ZnCl2 (100) on a hexagonal MoTe2 (0001) substrate by ML-r2SCAN+rVV10 (remark: this method failed a lab check) -> work of separation (WoS) 0.27 J/m²
CaPb3S4 (Amm2) by ML-hybrid DFT (HSE06) -> optical permittivity ε_opt 10.0